Bi(0001) in contact with NbO(110) was studied in ML-r2SCAN+rVV10 (remark: this method failed a lab check), where its work of separation equals 1.62 J/m². C<sub>10</sub>H<sub>10</sub>N<sub>5</sub>O<sub>6</sub>V (P-1, #2) was studied in ML-r2SCAN and HSE06, where its electronic permittivity equals 3.11. Within ML-r²SCAN, a-Mg<sub>61</sub>Ni<sub>27</sub>Mo<sub>12</sub> (at.%) (remark: a learned potential made the glass) is found to have a density of 3.91 g/cm³. Within ML-r2SCAN+rVV10, CsC2N2I (C2/m) is found to have a hole mass of 2.41 m_e.